monoclinic PtAuSi3 (space group C2/m) by ML-r2SCAN → spectral reflectance R(λ) at 550 nm 48.8 %
Hf2Ga2Y (space group P4/mbm) by ML-r2SCAN → spectral reflectance R(λ) at 550 nm 42.4 %
monoclinic ZrTi2Pt4P4 (space group Pm) by ML-r2SCAN → spectral reflectance R(λ) at 550 nm 50.0 %
Al2In5Cu25Si3 (space group P4/mmm) by ML-r2SCAN → spectral reflectance R(λ) at 550 nm 57.7 %